Estimated by a model fitted to DFT

compound; method; remark; work of separation [J/m²]
Lu(0001)/NiSi2(111); ML-r2SCAN+rVV10; -; 3.35
CoAl(110)/Ta2O5(100) (B-type pentoxide type); ML-r2SCAN+rVV10; this method failed a lab check: a work of adhesion's change between two substrates; 1.24
Lu(10-10)/GaAs(100); ML-r2SCAN+rVV10; this method failed a lab check: work of separation; 3.21
Ni3Sn4(001)/BaTe2(101); ML-r2SCAN+rVV10; this method failed a lab check: work of separation; 1.04
Co2MnSn(100)/ScPt(110); ML-r2SCAN+rVV10; -; 3.56
Pt2B(10-10)/TiS2(0001); ML-r2SCAN+rVV10; this method failed a lab check: work of separation; 1.22
Nb2Se3(10-1)/NbP(001); ML-r2SCAN+rVV10; -; 2.58
Im-3m Li(110) on Fm-3m Rh2P(100); ML-r2SCAN+rVV10; -; 3.08